Surrogate-model predictions

{"formula": "P63/mmc Hf(10-10) on F-43m BP(100)", "xc": "surrogate r²SCAN+rVV10", "remark": "this method failed a lab check: work of separation", "work of separation (WoS) [J/m2]": 4.32}
{"formula": "cubic BaF2(111)/rhombohedral MgAl2Se4(0001) interface", "xc": "surrogate r²SCAN+rVV10", "work of separation (WoS) [J/m2]": 0.22}
{"formula": "hexagonal Re(0001)/cubic TaC(100) interface", "xc": "surrogate r²SCAN+rVV10", "work of separation (WoS) [J/m2]": 3.59}
{"formula": "I4/mcm V5Si3(100) on Pnma SrCaSi(100)", "xc": "surrogate r²SCAN+rVV10", "remark": "this method failed a lab check: work of separation", "work of separation (WoS) [J/m2]": 2.08}
{"formula": "orthorhombic SrSn(001)/fcc Au(111) interface", "xc": "surrogate r²SCAN+rVV10", "work of separation (WoS) [J/m2]": 1.71}
{"formula": "P21/m TaSe3(10-2) on R-3m KErS2(0001)", "xc": "surrogate r²SCAN+rVV10", "remark": "this method failed a lab check: work of separation", "work of separation (WoS) [J/m2]": 0.37}
{"formula": "tetragonal TaO2(100)/trigonal BaMg2Sb2(0001) interface", "xc": "surrogate r²SCAN+rVV10", "remark": "this method failed a lab check: work of separation", "work of separation (WoS) [J/m2]": 0.97}
{"formula": "P-3m1 Li2CeP2(0001) on F-43m BeSe(110)", "xc": "surrogate r²SCAN+rVV10", "work of separation (WoS) [J/m2]": 0.4}
{"formula": "cubic Sr3SnO(100)/hexagonal ScB2(11-20) interface", "xc": "surrogate r²SCAN+rVV10", "work of separation (WoS) [J/m2]": 1.79}
{"formula": "fcc Pt(110)/trigonal Pr2O2S(01-11) interface", "xc": "surrogate r²SCAN+rVV10", "remark": "this method failed a lab check: work of separation", "work of separation (WoS) [J/m2]": 1.84}
{"formula": "CoAl(110)/rock salt-structured TiC(110) stack", "xc": "surrogate r²SCAN+rVV10", "remark": "this method has passed no lab check, and failed one on pairs that react", "interfacial cleavage energy [J/m2]": 4.15}
{"formula": "face-centered cubic Ag(111)/monoclinic BiVO4(11-1) interface", "xc": "surrogate r²SCAN+rVV10", "remark": "this method failed a lab check: work of separation", "work of separation (WoS) [J/m2]": 0.7}
{"formula": "B2 VTc(111)/hexagonal K3P(0001) interface", "xc": "surrogate r²SCAN+rVV10", "remark": "this method failed a lab check: work of separation", "work of separation (WoS) [J/m2]": 0.86}
{"formula": "cubic YSb(100)/tetragonal TiAl(110) interface", "xc": "surrogate r²SCAN+rVV10", "work of separation (WoS) [J/m2]": 1.63}
{"formula": "Cmcm TiSi2(010) on Pnma Ca2Sn(100)", "xc": "surrogate r²SCAN+rVV10", "remark": "this method failed a lab check: work of separation", "work of separation (WoS) [J/m2]": 1.43}
{"formula": "Ca(001)/Mo-terminated A15-structured Mo3Si(110) stack", "xc": "surrogate r²SCAN+rVV10", "remark": "this method has passed no lab check, and failed one on pairs that react", "interfacial cleavage energy [J/m2]": 2.32}